Machine-learning estimates, not calculations

Crystal & Theory & Remark & Result \\
\hline
I4/mmm TiAl$_{3}$(001) on Pbca ZnAs(010) & estimated r2SCAN+rVV10 & this method failed a lab check: work of separation & interface separation energy 2.04 J m-2 \\
Im$\bar{3}$m Na(110) on P4/mbm Mo$_{3}$B$_{2}$(100) & estimated r2SCAN+rVV10 & - & interface separation energy 1.54 J m-2 \\
P2$_{1}$/m HfTe$_{3}$(001) on P4/mmm MnPd(001) & estimated r2SCAN+rVV10 & - & interface separation energy 2.08 J m-2 \\
P4/mmm CoPt(100) on Pm$\bar{3}$m TbHg(110) & estimated r2SCAN+rVV10 & - & interface separation energy 3.95 J m-2 \\
R$\bar{3}$m PtCoO$_{2}$(0001) on P6$_{3}$/mcm Ti$_{5}$Si$_{3}$(0001) & estimated r2SCAN+rVV10 & - & interface separation energy 6.57 J m-2 \\
Pm-3m TbHg(111) on I4/mcm W2B(101) & estimated r2SCAN+rVV10 & - & interface separation energy 3.52 J m-2 \\
Im$\bar{3}$m Mo(100) on Fm$\bar{3}$m Cs$_{2}$TeBr$_{6}$(111) & estimated r2SCAN+rVV10 & this method failed a lab check: work of separation & interface separation energy 1.42 J m-2 \\
Sc(0001) on YB-ended YB$_{2}$(11$\bar{2}$1) (aluminium diboride type) & estimated r2SCAN+rVV10 & this method has passed no lab check, and failed one on pairs that react & work of interfacial separation per unit area 3.18 J m-2 \\